Task: estimate the ML-r²SCAN+rVV10 result for amorphous La<sub>2</sub>O<sub>3</sub>-Al<sub>2</sub>O<sub>3</sub>-HfO<sub>2</sub> (36 mol% La<sub>2</sub>O<sub>3</sub> and 24 mol% Al<sub>2</sub>O<sub>3</sub>, balance HfO<sub>2</sub>) (remark: a learned potential made the glass).
Answer: per-atom formation energy -3.62 eV atom⁻¹